1. Cu₂GeO₄ in I4₁/amd, neutral Va_Ge center, Ge-rich growth conditions: ML-r²SCAN unrelaxed formation energy 10 eV